Estimates for ideal, clean interfaces

CsN3(100) on top of NaLuS2(0001) by surrogate r2SCAN+rVV10 -> separation work 0.6 J/m^2
Mo5Si3(101) on top of NbIr3(111) by surrogate r2SCAN+rVV10 -> separation work 4.91 J/m^2
Fm-3m Pb(111) on P-3m1 PtSe2(0001) by surrogate r2SCAN+rVV10 -> separation work 0.62 J/m^2
ZrB12(111) on top of AlSb(110) by surrogate r2SCAN+rVV10 (remark: this method failed a lab check: work of separation) -> separation work 1.77 J/m^2
Ru(0001) on top of PdSb2(111) by surrogate r2SCAN+rVV10 -> separation work 2.88 J/m^2
Bi2Ir2O7(110) on top of GeS(001) by surrogate r2SCAN+rVV10 (remark: this method failed a lab check: work of separation) -> separation work 1.09 J/m^2
InP(110) on top of NdPdBi(110) by surrogate r2SCAN+rVV10 -> separation work 1.26 J/m^2
quartz-type GeO2(0001) with a Ce(111) overlayer by surrogate r2SCAN+rVV10 (remark: this method failed a lab check: a work of adhesion's change between two substrates) -> ideal work of separation (W_sep) 0.82 J/m^2
Hf5Al3N(10-11) on top of BaCu2S2(001) by surrogate r2SCAN+rVV10 (remark: this method failed a lab check: work of separation) -> separation work 3.23 J/m^2
Au(110) on top of PdS2(001) by surrogate r2SCAN+rVV10 (remark: this method failed a lab check: work of separation) -> separation work 0.99 J/m^2
Fm-3m Fe3Al(100) on P4/mmm CoPt(001) by surrogate r2SCAN+rVV10 -> separation work 4.95 J/m^2
Fm-3m Pd(111) on Pm-3m SrTl(111) by surrogate r2SCAN+rVV10 -> separation work 2.83 J/m^2